Estimates, from a fitted model

Columns: ML-estimated a-axis lattice constant [Angstrom]; ML-estimated formation enthalpy [eV/atom]; ML-estimated shear modulus [gigapascals]; ML-estimated Debye temperature [K]; ML-estimated compression modulus [GPa]
Sc0.49Ta0.51Co2 (Fd-3m) 6.50 -0.30 84 382 200
TbCoSi5 (P4/mmm, #123) 4.241 -0.45 68 500 120
BaY0.22Gd0.78Mn2O5 (P4/nmm, #129) 4.917 -2.8 66 398 130
CeAs2O6F2 (P-3m1) 6.78 -2.3 22.6 298 35
MgRhF6 (R-3, #148) 5.033 -2.5 26.5 350 23
KLi2TiF6 (Fm-3m, #225) 7.60 -3.4 23.3 404 45
CuMo0.91Fe1.09S4 (Fd-3m) 9.38 -0.59 25.2 293 57
K4InO5 (I4/m, #87) 9.41 -1.5 17.6 290 42
WAg4 (I4/m) 6.40 0.33 42.7 226 130
Al4SiSe0.75C3.25 (P6_3mc, #186) 3.418 -0.41 99 705 150
Co5FeGe6Ti (P6/mmm, #191) 5.192 -0.29 94 454 180
VFe1.05Sb0.6As0.4 (F-43m, #216) 5.718 -0.30 63 362 130
K6Fe2V4SO16 (Fd-3, #203) 10.05 -2.3 22.6 344 52
Y2NbTi0.6Ni0.4O7 (Fd-3m, #227) 7.94 -3.4 80 530 170
Ce2.76Ca0.24Ge6Pd20 (Fm-3m, #225) 9.73 -0.67 43.3 239 140
Bi1.95Sc0.05Se3 (R-3m) 4.140 -0.33 19.6 179 41
Ag2Cl (P-3m1, #164) 3.926 -0.37 12.3 169 55
In2S2Te (I4_1md, #109) 7.89 -0.64 12.4 179 22
Nb0.85CoSb0.96Si0.04 (F-43m, #216) 6.52 -0.35 74 364 150
InCl3 (R-3, #148) 6.111 -1.4 8.1 169 13
EuLiP (P6_3/mmc, #194) 4.411 -1.2 36.2 316 45
LuPd2 (Fd-3m, #227) 7.85 -0.9 50 245 140
Sm2NiAl4Si2 (I4/mmm) 4.166 -0.69 48.1 383 90
Al2Pd8Se (P4/mmm) 3.987 -0.57 56 299 160